Properties predicted by machine learning.

ML-r²SCAN shifted to the HSE06 gap run on CaB9Al in #166 finished: optical birefringence at 589 nm = 0.15